# Machine-learning estimates for known or invented materials

tungsten(110) [Pm-3n]/lutetium pyrosilicate (110) [C2/m] Schottky contact, coincidence cell 2
functional: ML-r2SCAN+rVV10 with HSE06 band edges
remark: this method failed a lab check
electron barrier: 1.93 eV

beta-calcium, dilute solid solution of aluminum
functional: ML-r2SCAN meta-GGA
heat of solution from its element: 0.03 eV